Machine-learning estimates, not calculations

formula; symmetry; case; method; remark; result
monoclinic ordered Hf0.5Zr0.5O2; Pc; vacancy–bromine complex (V_Hf–Br_O), compositionally ordered alloy; ML-HSE06; shallow levels aren't counted; (3−/−) level relative to the valence band maximum 2.18 eV
Si-I; -; iron–silver complex (Fe_i–Ag_Si); ML-predicted HSE06; -; association energy for (Ag_Si–Fe_i)^- from Ag_Si^- + Fe_i^0 (energy cost of separating the pair) 1.15 eV
zinc-blende GaSb; F-43m; In on Ga's site next to W on Ga's site; estimated HSE06; -; association energy for Fermi level at the conduction band minimum (energy cost of separating the pair) 0.03 eV
4H-SiC; -; zinc–titanium complex (Zn_Si–Ti_Si); surrogate HSE06; -; association energy for neutral defects (energy cost of separating the pair) 0.13 eV
bixbyite In2O3; Ia-3; Ag on In's site next to Mg on In's site; surrogate HSE06; -; association energy for (Ag_In–Mg_In)^- from Ag_In^0 + Mg_In^- (energy cost of separating the pair) 0.54 eV
zircon (ZrSiO4); -; vacancy–silver complex (V_Zr–Ag_Si); estimated HSE06; shallow levels aren't counted; (5−/4−) level relative to the valence band maximum 2.7 eV
monoclinic HfO2; P21/c; Sn on Hf's site next to interstitial N; ML-HSE06; shallow levels aren't counted; (−/+) level relative to the valence band maximum 2.56 eV
rhombohedral YOF; -; ruthenium diffusing interstitially, charge state +2; ML-predicted r2SCAN; -; migration barrier 2.17 eV
diamond (C); -; bismuth–aluminum complex (Bi_C–Al_C); estimated HSE06; -; association energy for neutral defects (energy cost of separating the pair) 3.76 eV
hexagonal GeO2; -; niobium–aluminum complex (Nb_Ge–Al_Ge); ML-predicted HSE06; -; association energy for Fermi level in the middle of the gap (energy cost of separating the pair) 0.94 eV
BN; F-43m; Fe on B's site next to W on B's site; ML-estimated HSE06; shallow levels aren't counted; (+/2+) level relative to the valence band maximum 2.39 eV
α-Al2O3; R-3c; Li on Al's site next to Mg on Al's site; surrogate HSE06; shallow levels aren't counted; (0/+) level relative to the valence band maximum 0.67 eV